Q: What does ML-DD-RSH-CAM give for a Ti-on-In antisite defect in In4Ti3O12 (space group P1, No. 1) (remark: further charges may be stable)?
A: The (+/0) defect level above the top of the valence band is 3.87 eV.

Q: What does ML-DFT-HSE06 give for Ta on U's site in Y2Th2UO10 (space group R-3m) (remark: further charges may be stable)?
A: The (+/0) defect level above the top of the valence band is 0.76 eV.

Task: estimate the ML-DFT-HSE06 result for Ni on Al's site in BaAl2O4 (space group P63) (remark: further charges may be stable).
Answer: (+/0) defect level above the top of the valence band 0.68 eV

Task: estimate the ML-DFT-HSE06 result for Nb at the Y position in YOF (space group R-3m, No. 166) (remark: further charges may be stable).
Answer: (+/0) defect level above the top of the valence band 4.50 eV

Task: estimate the ML-DFT-HSE06 result for Gd on Pd's site in SnPd3O8 (space group Ia-3) (remark: further charges may be stable; 4f levels left out).
Answer: (+/0) defect level above the top of the valence band 0.56 eV

Q: What does ML-DFT-HSE06 give for a H interstitial defect in YF3 (space group Pnma, No. 62) (remark: further charges may be stable)?
A: The (+/0) defect level above the top of the valence band is 6.72 eV.

Q: What does ML-DFT-HSE06 give for Cl at the O position in LaSbO3 (space group P2_1/m, No. 11) (remark: further charges may be stable)?
A: The (+/0) defect level above the top of the valence band is 2.42 eV.

Q: What does ML-r²SCAN with HSE06 band edges give for Zr at the La position in zinc-blende LaN (remark: further charges may be stable)?
A: The (+/0) defect level above the top of the valence band is 2.11 eV.

Q: What does ML-DFT-HSE06 give for Zr at the Gd position in Ba14Gd7Nb8GaWO48 (space group P2_1/c, No. 14) (remark: further charges may be stable)?
A: The (+/0) defect level above the top of the valence band is 1.82 eV.

Task: estimate the ML-PBE0 result for O vacancy in Nd4O5Se (space group P-3m1) (remark: further charges may be stable; 4f levels left out).
Answer: (+/0) defect level above the top of the valence band 2.76 eV

Q: What does ML-r²SCAN with HSE06 band edges give for a Ga vacancy in Ga2O3 (space group Cmc2_1, No. 36) (remark: further charges may be stable)?
A: The (+/0) defect level above the top of the valence band is 1.50 eV.

Q: What does ML-DFT-HSE06 give for Si at the Al position in ZnInAlO4 (space group Cmcm, No. 63) (remark: further charges may be stable)?
A: The (+/0) defect level above the top of the valence band is 3.31 eV.

Task: estimate the ML-DD-RSH-CAM result for Li at the Zn position in Mg3ZnO4 (space group P-43m, No. 215) (remark: further charges may be stable).
Answer: (+/0) defect level above the top of the valence band 1.35 eV

Q: What does ML-r²SCAN+rVV10 with HSE06 band edges give for F at the Se position in SiSeS (space group P2_1/c, No. 14) (remark: further charges may be stable)?
A: The (+/0) defect level above the top of the valence band is 1.57 eV.

Task: estimate the ML-DFT-HSE06 result for F on S's site in CdIn4As4S (space group R3m) (remark: further charges may be stable).
Answer: (+/0) defect level above the top of the valence band 0.47 eV

Task: estimate the ML-DFT-HSE06 result for Al at the Zn position in MgZn7Se8 (space group F-43m, No. 216) (remark: further charges may be stable).
Answer: (+/0) defect level above the top of the valence band 2.50 eV